Values estimated by a neural network for materials that may not exist:

Calculations on a Mg-for-Sc substitution in GaScF₆ (space group #148) with ML-HSE06 (remark: further charges may be stable) yield a charge-state transition level (0/-) referenced to the VBM of 1.40 eV.
Calculations on monolayer WSSe (Se side down) on Ni(111) with ML-r2SCAN+rVV10 yield an unrelaxed separation energy per unit area of 1.03 J/m^2.
Calculations on monolayer ZrS2 on ZrTe2 with ML-r2SCAN+rVV10 with HSE06 band edges (remark: this method failed a lab check) yield an Ec − EF at the interface of 0.27 eV.
Calculations on amorphous Ge40Si23S37 with ML-HSE06 (remark: a learned potential made the glass) yield a predicted Eg (without band tails) of 1.90 eV.
Calculations on CrB-type TaB(010) on top of cubic CoCr₂O₄(111) with ML-r2SCAN+rVV10 with HSE06 band edges (remark: this method failed a lab check) yield an Ec − EF at the interface of 1.58 eV.
With ML-r2SCAN+rVV10, we obtain for amorphous 28.9La₂O₃–27.3In₂O₃–43.8WO₃ (mol%) (remark: a learned potential made the glass) an energy of formation of -2.68 eV per atom.
With ML-r2SCAN+rVV10 with HSE06 band edges, we obtain for P-6m2 MoP(10-11) on Pnnm RuAs2(010) (remark: this method failed a lab check) an Ec − EF at the interface of -0.01 eV.
Calculations on a (111)-oriented surface of PbIn₂Te₄ (space group #125) with ML-r2SCAN+rVV10 yield an E_surf of 0.36 J/m^2.
Calculations on amorphous 29.9In₂O₃–44.2ZnO–26SnO₂ (mol%) with ML-r2SCAN+rVV10 (remark: a learned potential made the glass) yield an energy of formation of -1.71 eV per atom.
Calculations on an amorphous SiO₂–HfO₂ dielectric stack incorporating a layer of Ti–In–O with cation fractions of 75% Ti and 25% In with ML-r2SCAN (remark: a learned potential made the glass; this method failed a lab check; the HfO2 is largely crystalline) yield a ΔVth of -0.088 V.
With ML-r2SCAN+rVV10 with HSE06 band edges, we obtain for Os(0001) on MgSiN2(100) (β-NaFeO2 structure) an Ec − EF at the interface of 3.30 eV.
With ML-r2SCAN+rVV10, we obtain for amorphous 61ZnO–24SiO₂–15ZrO₂ (mol%) (remark: a learned potential made the glass) a density of 4.65 g cm⁻³.